Surrogate-model predictions for known or invented materials

ML-r2SCAN+rVV10 run on rhombohedral Sc2CuAsS2 (11-20) surface (space group #160) finished: E_surf = 1.0 J/m2
ML-r2SCAN with HSE06's shift run on Y0.64Hf0.21Al0.15O1.6 glass (remark: a learned potential made the glass; this method failed a lab check) finished: predicted E_Tauc = 5.5 eV
ML-HSE06 run on orthorhombic CaSrB2O5 (space group #61), oxygen-site vacancy (VO) (remark: further charges may be stable) finished: (0/-) CTL above the VBM = 6.2 eV
an ML model of a dielectric-dependent hybrid + SOC run on SrHf0.5Sn0.5O3/SrSnO3 heterojunction on a (001) Ba0.5Ca0.5HfO3 substrate (remark: this method failed a lab check) finished: conduction-band edge of the second layer above that of the first layer = -2.6 eV
ML-r2SCAN+rVV10 run on Tb5Tl3 (space group P63/mcm) finished: shear modulus = 28 GPa
ML-r2SCAN run on trigonal Pd24Co2NbHf3C5 (space group #156) finished: shear modulus = 66 GPa
ML-r2SCAN+rVV10 run on Rb2CaH4(001) [I4/mmm]/ScGe2(010) [Cmcm] interface (remark: this method failed a lab check) finished: separation work = 0.9 J/m2
ML-r2SCAN+rVV10 run on AlSb(110) [F-43m]/Ag3PS4(010) [Pmn21] interface (remark: this method failed a lab check) finished: separation work = 0.6 J/m2
ML-r2SCAN+rVV10 run on Hf0.83Nb0.17O2.08 glass (remark: a learned potential made the glass) finished: Young's modulus = 139 GPa
ML-HSE06 run on monoclinic MoTaAgS4 (space group #10) finished: predicted VBM–CBM gap = 0.1 eV
ML-r2SCAN run on MnLa4O8 (space group P-1), (10-1) surface finished: E_surf = 0.9 J/m2
ML-r2SCAN+rVV10 run on Ta(110) deposited on Y2SiO5(−111) (X2 oxyorthosilicate structure) (remark: this method failed a lab check) finished: ideal work of separation (W_sep) = 1.6 J/m2
ML-r2SCAN run on orthorhombic BaSi5 (space group #57) finished: ΔHf = -0.2 eV/atom
ML-RPBE run on Li2ZnGeTe3Se (space group Cm), (010) surface finished: DFT-RPBE adsorption energy E_ads of H = 0.8 eV
ML-r2SCAN run on SrNi3 (space group R-3m) finished: ΔHf = 0.0 eV/atom
ML-RPBE run on tetragonal V3Ru (001) surface (space group #129) finished: HCOO adsorption energy (RPBE) = -2.5 eV
ML-r2SCAN run on cubic Ga4InBe3Li12 (space group #220) finished: shear modulus = 30 GPa
ML-r2SCAN with HSE06 band edges run on rhombohedral barium arsenate (Ba3(AsO4)2) (space group #166), substitutional carbon on the arsenic site (CAs) (remark: further charges may be stable) finished: (0/-) CTL above the VBM = 2.1 eV
ML-r2SCAN+U run on monoclinic MoFeLaSrO6 (space group #4) (remark: without LO-TO splitting) finished: maximum zone-center phonon frequency (no LO-TO splitting) = 740 1/cm
ML-r2SCAN+rVV10 run on KCuO2(010) [Cmcm]/Si(111) [Fd-3m] interface (remark: this method failed a lab check) finished: separation work = 0.4 J/m2
ML-r2SCAN with HSE06 band edges run on HfC/Si(111) interface, with segregated W (remark: this method failed a lab check) finished: φBn = 0.4 eV
ML-r2SCAN with HSE06 band edges run on ZrAl3/AlGaAs2(110) interface (remark: this method failed a lab check) finished: φBn = 0.8 eV
ML-r2SCAN run on amorphous Zr84Co16 oxynitride with 50% N (remark: a learned potential made the glass) finished: static dielectric constant ε0 = 28
ML-r2SCAN+rVV10 run on SrZrSe3 (space group P63/mmc), (21-30) surface finished: E_surf = 0.4 J/m2
ML-HSE06 run on cubic ordered Mg0.25Hg0.75Se (space group #215), substitutional lanthanum on the mercury site (LaHg) (remark: further charges may be stable) finished: (+/0) CTL above the VBM = 0.8 eV
ML-r2SCAN+U run on orthorhombic Th2Cu2Ce5O16 (space group #70) finished: CBM effective mass = 18 mₑ
ML-r2SCAN+rVV10 run on orthorhombic GaBa3S4Br (space group #62) finished: hole effective mass mh* = 1.7 mₑ
ML-r2SCAN run on monoclinic NiSmB4 (111) surface (space group #5) finished: electron work function = 3.7 eV
ML-r2SCAN+rVV10 run on Cu2MgNb2Cl12 (space group P2) finished: K0 = 21 GPa
ML-r2SCAN+rVV10 run on triclinic Sn5H7I3N2 (space group #2) finished: hole effective mass mh* = 0.9 mₑ
ML-r2SCAN+rVV10 run on 1L ZrNCl on a RhTe2 electrode finished: Wad (unrelaxed) = 0.2 J/m2
ML-r2SCAN run on orthorhombic TcFeY (103) surface (space group #74) finished: E_surf = 1.8 J/m2